Read every value below as a machine-learned estimate of what the stated method would give, not as a calculation or measurement. Some random noise has been added.

Using ML-estimated r2SCAN, we find that the relaxed film-substrate work of separation for the Mo(110)/ζ-Fe2N-type W2C(111) junction incorporating S impurities at 1.0e15 cm⁻² (remark: not checked against measurements) is 1.70 J/m².
Property: relaxed separation energy per unit area; system: Pt(001) on corundum-type In2O3(0001) with 2.5e14 atoms/cm² of N trapped beneath the film (remark: this method failed a lab check: a work of adhesion's change between two substrates); ML-estimated r2SCAN+rVV10 value: 1.28 J/m².
The entry for the Pd(111)/ZnO(10-10) (wurtzite structure) stack with F at a dose of 7.0e14 cm^-2 between the layers (remark: not checked against measurements) records the ML-estimated r2SCAN work of separation after relaxation as about 0.75 J/m2.
The ML-estimated r2SCAN number for the relaxed work of adhesion of the Cr(110)/sinoite-type Si2N2O(110) interface after the addition of C at 2.6 atoms per nm² (remark: not checked against measurements) is about 1.9 J/m2.
